# Machine-learning estimates for possibly hypothetical materials

Within ML-r²SCAN, Cd2(SO4)(ORb)2 (space group C2/c) is found to have a m_e* (DOS) of 0.5 m₀.
Within ML-r²SCAN, Mg2RuSb (space group P63/mmc) is found to have an interband imaginary permittivity ε″ at 1.25 eV of 16.
Within ML-r2SCAN+rVV10, Ac2La6SiPS2 (space group C2/m) is found to have a lateral contraction ratio ν of 0.28.
Pr4Ti3O12 (space group Pc) was studied in ML-r²SCAN, where its volume per atom equals 13 Å^3/atom.
Within ML-r²SCAN, SrTi6Mn3Zn12W6 (space group P-3m1) is found to have a CIE L* of 79.
Within ML-r2SCAN+rVV10 shifted to the HSE06 gap, C13H14Cl2O2Cd (space group P21/m) is found to have a direct absorption edge (α = 10 μm⁻¹) of 4.7 eV.
Within ML-r2SCAN+rVV10, body-centered tetragonal In (001)/orthorhombic BaPd (010) is found to have a Φ(In) − Φ(BaPd) of 1.9 eV.
Hf2Zr3TaW12 (space group Immm) was studied in ML-r²SCAN, where its DOS(E_F) (with SOC) equals 0.51 per eV per atom.
Ba6Sr3Hf4Al2O21 (space group I212121) was studied in ML-r2SCAN+U and HSE06, where its maximum longitudinal piezoelectric strain coefficient equals 2 pC/N.
Within ML-r2SCAN, against HSE06's band edges, interstitial Co in RbKSnSi3As6 (space group C2/c) is found to have a deepest defect energy level (above the VBM or below the CBM, whichever is closer) of 0.49 eV.
Ca2Bi2O5 (space group P21/c) was studied in ML-r2SCAN shifted to the HSE06 gap, where its estimated absorption onset relative to the band gap equals 0.21 eV.
Within ML-DD-r2SCANH with spin-orbit coupling, IrSn2I5 (space group I4/mcm) is found to have an energy by which the lowest direct gap exceeds the band gap with the DD-r2SCANH functional of 0.06 eV.
CsScTe4 (space group P4/nbm) was studied in ML-r2SCAN+rVV10, where its ratio of bulk to shear moduli (K/G) equals 1.6.
Within ML-r²SCAN, Pt4Au5P (space group P-42m) is found to have a CIE L* of 81.
NiY2S4 (space group Fd-3m) was studied in ML-r²SCAN, where its solar absorptance of an opaque sample equals 74 %.
Within ML-r2SCAN shifted to the HSE06 gap, Cu3Be3(AsO4)4 (space group P21/c) is found to have a birefringence at 589 nm of 0.07.
Tl2ZnIn2Te7 (space group P213) was studied in ML-HSE, where its estimated SOC-corrected band gap equals 1.1 eV.
Zr3Pd4Bi4 (space group I-42m) was studied in ML-r²SCAN, where its largest squared electromechanical coupling factor for thickness-shear vibration equals 0 %.
Within ML-r²SCAN, GaPd4Sn3 (space group R-3m) is found to have an imaginary part of the dielectric function at 633 nm of 17.
N on O's site in Ti2ON2 (space group Cmc21) was studied in ML-r2SCAN with HSE06 band edges (remark: further charges may be stable), where its (+/0) thermodynamic transition level below the conduction band edge equals 2.0 eV.
Within ML-r²SCAN, La2MgGe2 (space group C2/m) is found to have a ρ_0λ product of 72 ×10⁻¹⁶ Ω m².
Within ML-r²SCAN, BiIr2RuRh (space group Immm) is found to have an interband imaginary permittivity ε″ at 0.5 eV of 92.
Within ML-r²SCAN, SrO2C2 (space group I4/mcm) is found to have a strongest IR peak position of 1662 cm⁻¹.
Rb3Ga(IO3)6 (space group P-1) was studied in ML-r²SCAN, where its refractive index n equals 1.9.